According to ML-HSE06, non-crystalline GeSbTeS (atomic ratio Ge:Sb:Te:S = 21:30:44:5) (remark: a learned potential made the glass) has a predicted electronic band gap ignoring tail states of 1.24 eV. At the ML-r2SCAN level, non-crystalline Si29.6Y4.4O65.9 (remark: a learned potential made the glass) shows a predicted electronic band gap taking tail states into account of 4.94 eV. According to ML-HSE06, non-crystalline AsSbSeS (atomic ratio As:Sb:Se:S = 8:27:20:45) (remark: a learned potential made the glass) has a predicted electronic band gap ignoring tail states of 1.97 eV. At the ML-r²SCAN+D3 level, amorphous Sb10Si9S7Se40Te34 (remark: a learned potential made the glass) shows a predicted electronic band gap ignoring tail states of 1.21 eV. According to ML-HSE06, non-crystalline Si–Y–O–N (25.8 at.% Si, 12.7 at.% Y, 43 at.% O and 18.4 at.% N) (remark: a learned potential made the glass) has a predicted electronic band gap taking tail states into account of 4.57 eV. At the ML-r2SCAN level, non-crystalline Ti18.8Sr8.7Sc8.7Si1.5O62.3 (remark: a learned potential made the glass) shows a predicted electronic band gap taking tail states into account of 3.37 eV. At the ML-r²SCAN+D3 level, non-crystalline GaGeTeSe (atomic ratio Ga:Ge:Te:Se = 9:19:48:24) (remark: a learned potential made the glass) shows a predicted electronic band gap ignoring tail states of 1.08 eV. At the ML-HSE06 level, non-crystalline Sb3Se7 (remark: a learned potential made the glass) shows a predicted electronic band gap ignoring tail states of 1.39 eV.